Machine-learning estimates for possibly hypothetical materials (not simulated directly)

[ML-r2SCAN] ZrMnNi2Ga2 in #216: sunlight absorbed by an opaque piece = 47.5 %
[ML-r2SCAN] Ba3Pt8Sr in R3m: interband ε2 (1 eV) = 14.1
[ML-r2SCAN] In3Os14NO7 in P63/mmc: interband ε2 (0.75 eV) = 28.9
[ML-r2SCAN] CuFIr6 in #123: interband ε2 (5 eV) = 6.00